{"formula": "glassy 62MgO-23SiO2-15WO3 (mol%)", "xc": "ML-r²SCAN+rVV10", "remark": "a learned potential made the glass", "density [g/cm³]": 3.92}
{"formula": "glassy 83ZrO2-11SiO2-6SrO (mol%)", "xc": "ML-r²SCAN+rVV10", "remark": "a learned potential made the glass", "density [g/cm³]": 5.09}
{"formula": "melt-quenched amorphous Ga40Ag60", "xc": "ML-r²SCAN+rVV10", "remark": "a learned potential made the glass", "density [g/cm³]": 7.99}
{"formula": "glassy Bi31Si31Se16Te22", "xc": "ML-r²SCAN+rVV10", "remark": "a learned potential made the glass", "density [g/cm³]": 5.29}
{"formula": "glassy 65.6HfO2-30.2SiO2-4.2La2O3 (mol%)", "xc": "ML-r²SCAN+rVV10", "remark": "a learned potential made the glass", "density [g/cm³]": 7.06}
{"formula": "glassy 39.9Al2O3-60.1ZnO (mol%)", "xc": "ML-r²SCAN+rVV10", "remark": "a learned potential made the glass", "density [g/cm³]": 3.98}
{"formula": "glassy Ge45Sb23S32", "xc": "ML-r²SCAN+rVV10", "remark": "a learned potential made the glass", "density [g/cm³]": 4.60}
{"formula": "amorphous Si23As73Te4", "xc": "ML-r²SCAN+rVV10", "remark": "a learned potential made the glass", "density [g/cm³]": 4.27}
{"formula": "glassy As33Se27S40", "xc": "ML-r²SCAN+rVV10", "remark": "a learned potential made the glass", "density [g/cm³]": 3.53}
{"formula": "amorphous Si8Ta71S21", "xc": "ML-r²SCAN+rVV10", "remark": "a learned potential made the glass", "density [g/cm³]": 13.61}
{"formula": "glassy Si51Ge29Te20", "xc": "ML-r²SCAN+rVV10", "remark": "a learned potential made the glass", "density [g/cm³]": 4.19}
{"formula": "glassy Sb30Ge13Se48S9", "xc": "ML-r²SCAN+rVV10", "remark": "a learned potential made the glass", "density [g/cm³]": 4.81}